Machine-learning estimates (not calculations).

[ML-r2SCAN+U] As2O8PbTe2 (R-3, no. 148): in-plane (ab) electron effective mass = 1.03 m0
[ML-r2SCAN+rVV10 with HSE06 band edges] Ba2BiInSe5 (Cmc2_1, no. 36), F dopant on a Se site, growth conditions most conducive to defect formation (remark: further charges may be stable): formation energy at the VBM for charge state -1 = 3.02 eV